{"compound": "CdSe0.8125S0.1875/Ga0.4375Al0.5625Sb (substrate: AlAs(001))", "method": "ML-HSE06 + spin-orbit coupling", "remark": "this method failed a lab check", "conduction band discontinuity ΔE_c (positive if higher in Al0.5625Ga0.4375Sb) [eV]": 0.78}
{"compound": "In0.25Ga0.75As0.8125P0.1875/GaP (substrate: In0.5625Al0.4375P(001))", "method": "ML-HSE06 + spin-orbit coupling", "remark": "this method failed a lab check", "conduction band discontinuity ΔE_c (positive if higher in GaP) [eV]": 0.16}